A machine-learned model estimated all of the following values to approximate the stated functional; they are not calculations or measurements. Some random noise has been added.

For the Pd interstitial placed at the Ta2Si-on-SiGe(001) interface (remark: an idealized interface), ML-estimated r2SCAN gives the bulk-to-interface segregation energy as about -1.6 eV.
The neutral complex binding energy for the Na_i defect adjacent to substitutional O on the Ge site in SiGe, according to ML-estimated HSE06, is 1.3 eV.
The predicted defect binding energy (pair and separate parts all uncharged, positive means bound) for the first-neighbour pair formed by an extra O atom between lattice sites and W on a host lattice site in Si (Fd-3m), using ML-estimated HSE06, is about 0.7 eV.
As for interstitial Au and substitutional Ni on the B site on neighbouring sites in BAs (remark: all defects neutral), the defect-defect binding energy with ML-estimated HSE06 comes out at 2.7 eV.
ML-estimated r2SCAN work of separation (relaxed, with the impurity staying on whichever surface gives the lower energy) for Bi(0001) bonded to MnP-type NiSi(111) with 3.5 Cl atoms per square nanometre in between (remark: not checked against measurements): about 0.1 J/m².
Entry for silicon with an extra Cl atom between lattice sites sitting right next to the Mn interstitial: ML-estimated HSE06 defect-pair binding energy (all species neutral, positive for attraction) = 0.4 eV.
The predicted impurity-modified work of separation for the RuAl(110)-on-rhombohedral perovskite-type LaAlO3(10-14) interface carrying 6.2 O atoms per square nanometre (remark: this method failed a lab check: a work of adhesion's change between two substrates), using ML-estimated r2SCAN+rVV10, is 2.2 J/m².
If ML-estimated r2SCAN+rVV10 is used for a film of Ag(111) on N-ended Ta2N(11-21) (ε-Fe2N structure) with 3.9 N atoms per square nanometre at the interface (remark: this method has passed no lab check, and failed one on pairs that react), the resulting relaxed separation work is 1.15 J/m2.
System: one Co atom in an interstitial position at the ScGe/Si(001) interface (remark: an idealized interface); functional: ML-estimated r2SCAN; bulk-to-interface segregation energy: -2.14 eV.
Note on the Pd-on-Ge substitution adjacent to the Al_i defect in germanium: binding energy (cost of moving the two defects far apart, all species neutral) with ML-estimated HSE06 is 2.66 eV.
[ML-estimated HSE06] The pair binding energy (energy of the isolated neutral defects minus that of the neutral pair) for InGaZnO4 (P2/m) with the Be_Ga substitutional defect sitting right next to a single vanadium interstitial is about 4.27 eV.
Using ML-estimated HSE06, we find that the neutral-state binding energy for the Ni-on-Si substitution paired with the V_Zr defect at nearest-neighbour distance in zircon, ZrSiO4 is about 1.3 eV.
System: one Ag atom in an interstitial position added to a cluster of one Sn substituted next to a vacancy in silicon; functional: ML-estimated HSE06; trapping energy (energy released when the neutral cluster binds one more neutral interstitial): 3.4 eV.
Evaluating the relaxed work of separation (cost per unit area of detaching the film, with the impurity on the more favourable face) for a film of Al(001) on Ga2O3(010) (β-gallia structure) with F impurities at 1.0e15 cm⁻² at the interface (remark: this method failed a lab check: a work of adhesion's change between two substrates) with ML-estimated r2SCAN+rVV10 gives 1.7 J/m2.
